Rough figures, taken from calculations and perturbed at random

Q: What does approximate HSE06 hybrid DFT give for a defect pair of substitutional indium on the gallium site and interstitial oxygen in β-Ga2O3 in C2/m?
A: The binding energy (positive if they attract) (Fermi level at mid-gap) is -0.48 eV.

Q: What does approximate HSE06 hybrid DFT give for a defect pair of substitutional aluminum on the hafnium site and substitutional magnesium on the hafnium site in HfZrO4 in Pc (ordered alloy) (remark: the host may rearrange around Al_Hf–Mg_Hf(0); the host may rearrange around Mg_Hf(0))?
A: The binding energy (positive if they attract) (between neutral defects) is 1.22 eV.

Q: What does approximate HSE06 hybrid DFT give for a defect pair of substitutional magnesium on the silicon site and an interstitial potassium atom in alpha-quartz SiO2 (remark: the host may rearrange around Mg_Si–K_i(+1); Mg_Si–K_i(+1) may not be converged; the host may rearrange around Mg_Si(0))?
A: The binding energy (positive if they attract) (Mg_Si(0) + K_i(+1) → Mg_Si–K_i(+1)) is 2.14 eV.

Task: estimate the approximate HSE06 hybrid DFT result for a defect pair of substitutional nitrogen on the oxygen site and a vacant copper site in Cu2O in Pn-3m.
Answer: transition level above valence band (0/-1) 0.8 eV